1. NbMnFeSi (space group F-43m), (110) surface: ML-r²SCAN surface energy 2.87 J m⁻²
2. AuAgCl4 bilayer: ML-r2SCAN+rVV10 (remark: this method failed a lab check) work of separation 0.233 J m⁻²
3. Al2W2O7 (space group Pnnm): ML-r2SCAN+U average linear thermal expansivity at T = 300 K 4.0 ppm/K
4. BeRu/a-ZrO2 interface: ML-r²SCAN (remark: a learned potential made the glass) unrelaxed work of adhesion 3.01 J m⁻²
5. Li5NbO5 (space group #2), (1 -1 1) slab: an ML model of the study of adsorption in HSE06 (starting from r2SCAN's structures) adsorption energy E_ads of H2O calculated with the HSE06 hybrid functional -0.70 eV
6. CuNdSTe (space group #14), N_S: ML-HSE06 (remark: further charges may be stable; 4f levels left out) (+/0) donor level above the valence band 0.01 eV
7. brownmillerite tetracalcium aluminoferrite: ML-r2SCAN, quasi-harmonic to first order mean linear thermal expansion coefficient at 300 K from r2SCAN 10.2 ppm/K
8. amorphous hafnium lanthanum titanium oxide (Ti/(Hf+La+Ti) = 0.07, La/(Hf+La+Ti) = 0.06): ML-r2SCAN+rVV10 (remark: a learned potential made the glass) energy of formation ΔE_f -3.72 eV/atom